{"formula": "MgTiMoO6", "sg": "P-31c", "xc": "ML-r²SCAN", "electron mass (in the ab plane) [m_e]": 2.2}
{"formula": "tetragonal Cd2Na2CsF7", "sg": "I4/mmm, #139", "xc": "ML-r²SCAN", "electron mass (in the ab plane) [m_e]": 0.5}
{"formula": "trigonal CoYCsBr6", "sg": "P312, #149", "xc": "ML-r2SCAN+rVV10", "electron mass (in the ab plane) [m_e]": 30}
{"formula": "GeSe", "sg": "R3m", "xc": "ML-r2SCAN+rVV10", "electron mass (in the ab plane) [m_e]": 0.22}
{"formula": "trigonal MnZnTe2", "sg": "P3m1, #156", "xc": "ML-r²SCAN", "electron mass (in the ab plane) [m_e]": 1.4}
{"formula": "rhombohedral Ir2Al2CaO7", "sg": "R32, #155", "xc": "ML-r²SCAN", "electron mass (in the ab plane) [m_e]": 3}
{"formula": "trigonal FeKITe6", "sg": "P312, #149", "xc": "ML-r²SCAN", "electron mass (in the ab plane) [m_e]": 1.0}
{"formula": "tetragonal Be2GeS4", "sg": "I-42m, #121", "xc": "ML-r2SCAN+rVV10", "electron mass (in the ab plane) [m_e]": 0.6}